formula  symmetry  functional  result
tetragonal MgOsSbO6  P42nm, tetragonal  ML-r²SCAN  mh* 4 mₑ
orthorhombic Ti2Mn2Br3Cl7  Pmm2, orthorhombic  ML-r2SCAN+U+rVV10  mh* 8 mₑ
rhombohedral scandium tantalate  R-3m, rhombohedral  ML-r²SCAN  mh* 2.0 mₑ
RbBa2PaS5  Immm  ML-r2SCAN+rVV10  mh* 1.3 mₑ
LaCeH2S2  P-6m2  ML-r2SCAN+rVV10  mh* 11 mₑ
Al11InAgTe20Au3  P-1  ML-r2SCAN+rVV10  mh* 1.3 mₑ
monoclinic MgB2S4O16  C2/c, monoclinic  ML-r2SCAN+U  mh* 16 mₑ
Si17H19ReOS  P-1  ML-r2SCAN+rVV10  mh* 5 mₑ
monoclinic NpO2Cl  P21/m, monoclinic  ML-r2SCAN+rVV10  mh* 13 mₑ
orthorhombic K6YMg3U2Se12  Pmn21, orthorhombic  ML-r2SCAN+rVV10  mh* 7 mₑ
rhombohedral Sr7Ce2Th3Zr2P14  R-3m, rhombohedral  ML-r2SCAN+rVV10  mh* 0.7 mₑ
monoclinic C11F8AuCl2N  Cc, monoclinic  ML-r2SCAN+rVV10  mh* 8 mₑ
orthorhombic RbLiThO3  Cmcm, orthorhombic  ML-r²SCAN  mh* 3 mₑ
monoclinic Gd2MoO6  -  ML-r²SCAN  mh* 2.5 mₑ
orthorhombic AlTaMoO6  Cmmm, orthorhombic  ML-r2SCAN+rVV10  mh* 3 mₑ
monoclinic Cs5KH6  C2/m, monoclinic  ML-r2SCAN+rVV10  mh* 0.9 mₑ
Na2MgSc2Te5  P3m1  ML-r²SCAN  mh* 0.6 mₑ
Cs6Ge2O7  P21/c  ML-r²SCAN  mh* 17 mₑ
InGaThCl6  P-31c  ML-r2SCAN+rVV10  mh* 1.7 mₑ
monoclinic LiSbS2  C2/m, monoclinic  ML-r²SCAN  mh* 0.28 mₑ
orthorhombic CsLiAg2Br4  I222, orthorhombic  ML-r2SCAN+rVV10  mh* 0.8 mₑ
monoclinic Rb4In2Si2S11  C2/m, monoclinic  ML-r²SCAN  mh* 4 mₑ
orthorhombic Cs5Ba5At6I9  Immm, orthorhombic  ML-r2SCAN, averaged at 300 K, over all directions  average effective mass of holes 2.8 mₑ
orthorhombic strontium fluoroberyllate  Cmcm, orthorhombic  ML-r²SCAN  mh* 7 mₑ